Learned estimates of DFT results for known or invented materials.

cubic cobalt aluminum silicide (Co2AlSi) in Fm-3m, (100)-oriented surface by an ML model of the study of adsorption in HSE06+D4 (starting from r2SCAN's structures) → HSE06-D4 Ead of O -1.15 eV
orthorhombic zirconium osmium germanide (ZrOsGe) in Pnma, (210)-oriented surface by ML-r²SCAN → r2SCAN-calculated hydrogen adsorption energy ΔE_H -1.05 eV